| Formula | Space group | Theory | Net moment [μB per atom] |
|---|---|---|---|
| Au2 La5 Te2 | Cmce, #64 | ML-r2SCAN+rVV10 | 0.02 |
| Sr3CaEu8Cu8O24 | P-3 | ML-DFT-r2SCAN | 1.00 |
| As2 Co2 Sc1 | I4/mmm, #139 | ML-DFT-r2SCAN | 0.28 |
| MgCaPdO4 | Imma | ML-r2SCAN+U | 0.00 |